crystal  space group  functional  remark  result
tantalum(V) nitride (Ta3N5)  Cmcm  ML-r2SCAN meta-GGA  -  optical permittivity ε_opt 9.4
Pm-3m PrCd(100) on P-3m1 MgO2H2(0001)  -  ML-r²SCAN+rVV10 with HSE06 band edges  this method failed a lab check; 4f levels left out  n-SBH 1.01 eV
Sn2BiLa12KO24  R3  ML-r2SCAN meta-GGA  -  optical permittivity ε_opt 4.15
MnBr2·4H2O  P2_1/c  ML-r²SCAN+U+rVV10  -  predicted Eg 4.08 eV
Cc Cu2SiS3(010)/Pmc2_1 AlInN2(100) [wurtzite (11-20)] stack  -  ML-r²SCAN+rVV10  this method failed a lab check  work per unit area to separate the interface into two free surfaces 1.52 J/m²
TiSc3Zr6N12  Fd-3m  ML-r2SCAN meta-GGA  -  formation energy -1.88 eV per atom
OsBr2F2  Pmn2_1  ML-HSE06 hybrid DFT  -  predicted Eg 1.94 eV
a-Si0.6Al0.4O1.54N0.17/In2AsP  -  ML-r²SCAN with hybrid band edges  a learned potential made the glass; this method failed a lab check  conduction band offset (Si0.6Al0.4O1.54N0.17 relative to In2AsP) 4.27 eV
Au2Sr8N  C2/m  ML-r2SCAN meta-GGA  -  formation energy -0.44 eV per atom
VNi2/SiGe(110) interface  -  ML-r2SCAN meta-GGA  -  specific interfacial energy 0.19 J/m²
P6_3/mmc PtSn(10-10)/F-43m CuI(100) stack, fit 2  -  ML-r²SCAN+rVV10  this method failed a lab check  work per unit area to separate the interface into two free surfaces 0.79 J/m²
P6_3/mmc Cr2AlC(0001)/P4/nbm BaAl2Te4(100) stack, fit 2  -  ML-r²SCAN+rVV10  this method failed a lab check  work per unit area to separate the interface into two free surfaces 1.97 J/m²